Values estimated by a neural network for known or invented materials (not first-principles results):

[ML-r²SCAN+rVV10] Y2CaSe4 (yttrium calcium selenide) (space group Fd-3m): estimated rate of change of the minimum vertical gap with the natural logarithm of volume = 1.3 eV